Surrogate-model predictions

TaGe2(10-10) [P6_222]/CoSi2(111) [Fm-3m] junction; ML-estimated r2SCAN+rVV10; work of interfacial separation 2.82 J m⁻²
RuS2(100) [Pa-3]/Co3O4(100) [Fd-3m] junction; ML-estimated r2SCAN+rVV10; work of interfacial separation 2.14 J m⁻²
TiGa3(112) [I4/mmm]/HfGe2(010) [Cmcm] junction; ML-estimated r2SCAN+rVV10; work of interfacial separation 2.8 J m⁻²
Sr2Nb5O9(001) [P4/mmm]/ZnGeAs2(100) [I-42d] junction; ML-estimated r2SCAN+rVV10 (remark: this method failed a lab check: work of separation); work of interfacial separation 1.35 J m⁻²
Ag(110) [Fm-3m]/BaTiO3(010) [Amm2] junction; ML-estimated r2SCAN+rVV10 (remark: this method failed a lab check: work of separation); work of interfacial separation 0.9 J m⁻²
RuAl(110)/IrO2(100) (rutile type); ML-estimated r2SCAN+rVV10 (remark: this method has passed no lab check, and failed one on pairs that react); work of separation (WoS) 3.57 J m⁻²
In(101) [I4/mmm]/CdSe(111)A [F-43m] junction; ML-estimated r2SCAN+rVV10 (remark: this method failed a lab check: work of separation); work of interfacial separation 0.74 J m⁻²
ZrB12(110) [Fm-3m]/Ti3AlC2(0001) [P6_3/mmc] junction; ML-estimated r2SCAN+rVV10; work of interfacial separation 5.35 J m⁻²
Nb4N5(100) [I4/m]/Ge2As2Te5(0001) [P-3m1] junction; ML-estimated r2SCAN+rVV10 (remark: this method failed a lab check: work of separation); work of interfacial separation 1.13 J m⁻²
Pm-3m TlBr(110) on P-4m2 AlGaAs2(100) [zincblende (110)]; ML-estimated r2SCAN+rVV10; work of interfacial separation 0.8 J m⁻²
NbIr3(110) [Pm-3m]/TaMoN(001) [P4/nmm] junction; ML-estimated r2SCAN+rVV10; work of interfacial separation 2.99 J m⁻²
RbErO2(0001) [R-3m]/AlSb(111)A [F-43m] junction; ML-estimated r2SCAN+rVV10; work of interfacial separation 0.3 J m⁻²
Fm-3m Ir2P(110) on Pm-3m ScF3(110); ML-estimated r2SCAN+rVV10 (remark: this method failed a lab check: work of separation); work of interfacial separation 0.6 J m⁻²
Ag(111) [Fm-3m]/MgCu2(111) [Fd-3m] junction; ML-estimated r2SCAN+rVV10; work of interfacial separation 2.7 J m⁻²
P4/mmm CoPt(100) on Pm-3m CsPbF3(100); ML-estimated r2SCAN+rVV10 (remark: this method failed a lab check: work of separation); work of interfacial separation 0.87 J m⁻²
Mg(0001) [P6_3/mmc]/Cu2SnTe3(121) [Imm2] junction; ML-estimated r2SCAN+rVV10; work of interfacial separation 1.07 J m⁻²
Ba3SnO(110) [Pm-3m]/SrTa2O6(100) [Pnma] junction; ML-estimated r2SCAN+rVV10 (remark: this method failed a lab check: work of separation); work of interfacial separation 1.21 J m⁻²
Ir(001)/Mo2N(100) (anti-anatase type); ML-estimated r2SCAN+rVV10 (remark: this method has passed no lab check, and failed one on pairs that react); work of separation (WoS) 4.75 J m⁻²
ZrH2(101) [I4/mmm]/Pd(110) [Fm-3m] junction; ML-estimated r2SCAN+rVV10; work of interfacial separation 3.59 J m⁻²
Ti(0001) [P6_3/mmc]/YCu5(10-10) [P6/mmm] junction; ML-estimated r2SCAN+rVV10; work of interfacial separation 3.58 J m⁻²
LaPb3(110) [Pm-3m]/RbBr(100) [Fm-3m] junction; ML-estimated r2SCAN+rVV10 (remark: this method failed a lab check: work of separation); work of interfacial separation 0.4 J m⁻²
YB2(11-20) [P6/mmm]/YbSi2(11-21) [P6/mmm] junction; ML-estimated r2SCAN+rVV10; work of interfacial separation 2.83 J m⁻²
Fm-3m HoTe(100) on Im-3m Ir3Ge7(100); ML-estimated r2SCAN+rVV10; work of interfacial separation 1.6 J m⁻²
I4/mmm Ca4P2O(101) on P63mc PbI2(0001); ML-estimated r2SCAN+rVV10; work of interfacial separation 0.41 J m⁻²